Values estimated by a neural network.

LiAgGa (P-6m2) was studied in ML-r2SCAN meta-GGA, where its density equals 6.29 g/cm³.

Within ML-r2SCAN meta-GGA, Ag₄Ga₅Rh₅Sn₂Zn₄ (#8) is found to have a density of 9.2 g/cm³.